Task: estimate the ML-r2SCAN with HSE06 band edges result for Al on Si's site in Cu2CdSiSeS3 [Cm] (in the growth that favours it most) (remark: further charges may be stable).
Answer: energy of defect formation with the Fermi level at the gap centre 0.28 eV

Task: estimate the ML-HSE06 result for NaMnBr3 [R-3].
Answer: estimated bandgap energy 4.82 eV

Q: What does ML-r2SCAN give for LiRu15B24 [P3m1]?
A: The modulus of rigidity is 180 GPa.

Q: What does ML-r2SCAN with HSE06 band edges give for Ni5Ga3 on 4H-SiC(000-1) (remark: this method failed a lab check)?
A: The barrier height Φ_Bn is 1.20 eV.

Q: What does ML-r2SCANh give for Y2Be2O5 [C2/c] (remark: without LO-TO splitting)?
A: The ω_max(Γ) is 900 cm⁻¹.

Q: What does ML-r2SCAN+rVV10 with HSE06 band edges give for the Fm-3m palladium(111)/P-3m1 samarium oxysulfide (01-11) contact, fit 2 (remark: this method failed a lab check; 4f levels left out)?
A: The barrier height Φ_Bn is 1.99 eV.

Task: estimate the ML-r2SCAN result for the Al–Ga antisite pair in LiAl3Ga2 [Pbcn] (charge: 0).
Answer: swap energy ΔE_swap for two nearby atoms 0.10 eV

Task: estimate the ML-r2SCAN+rVV10 with HSE06 band edges result for a film of Fddd silver sulfate (011) on P2/c scandium niobate (110).
Answer: band offset VBM(Ag2SO4) − VBM(ScNbO4) 0.75 eV

Q: What does ML-r2SCAN+rVV10 give for Zn3(SeO3)2Cl2 [P2_1]?
A: The ΔE_f is -1.29 eV/atom.

Task: estimate the ML-r2SCAN result for the (110) face of Tl2CdGeO4 [I-42m].
Answer: VBM depth below vacuum 5.04 eV

Q: What does ML-r2SCAN give for VRu2Zn [P4/mmm]?
A: The plasma energy is 4.81 eV.

Q: What does ML-r2SCAN give for KNb2O5 [Cmcm] (remark: without LO-TO splitting)?
A: The ω_max(Γ) is 813 cm⁻¹.

Q: What does ML-r2SCAN+rVV10 with HSE06 band edges give for rhodium(111) deposited on scandium phosphate (100)?
A: The barrier height Φ_Bn is 2.49 eV.

Q: What does ML-r2SCAN give for Ta2HfMn3 [P-3m1]?
A: The ΔE_f is -0.06 eV/atom.

Task: estimate the ML-r2SCAN+rVV10 result for Bi(0001) on YAlO3(100) (orthorhombic perovskite structure) (remark: this method failed a lab check).
Answer: work of separation W_sep 0.42 J m-2

Task: estimate the ML-r2SCAN result for Mo3W on amorphous Al2O3 (remark: a learned potential made the glass).
Answer: ideal work of separation with unrelaxed surfaces 2.32 J m-2

Q: What does ML-r2SCAN with hybrid band edges give for the a-Sr0.8Si0.2O1.2/gallium antimonide insulator-semiconductor interface (remark: a learned potential made the glass; this method failed a lab check)?
A: The band offset CBM(Sr0.8Si0.2O1.2) − CBM(GaSb) is 1.95 eV.

Task: estimate the ML-r2SCAN+rVV10 result for amorphous Se-As-Si-Te (26 at.% As, 25 at.% Si and 14 at.% Te, balance Se) (remark: a learned potential made the glass).
Answer: formation energy per atom (E_form) -0.15 eV/atom

Task: estimate the ML-r2SCAN result for Ti5Cr [Cmmm].
Answer: electrical resistivity at 300 K 100 uOhm cm

Task: estimate the ML-r2SCAN+U result for MgNiMnO4 [Pmma].
Answer: hole effective mass m_p* 2.59 mₑ

Task: estimate the ML-r2SCAN result for the (0001) surface of Pa2ZrN3 [P63/mmc].
Answer: specific surface energy 2.23 J m-2

Task: estimate the ML-r2SCAN+U result for Hg2O3F [Imma] (remark: without LO-TO splitting).
Answer: ω_max(Γ) 887 cm⁻¹

Q: What does ML-r2SCAN+rVV10 give for the (113) surface of TaNi5PoSe [Cmcm]?
A: The workfunction is 4.42 eV.

Q: What does ML-rev-vdW-DF2 give for AgCu3I4 [Pmn2_1]?
A: The ΔE_f is -0.12 eV/atom.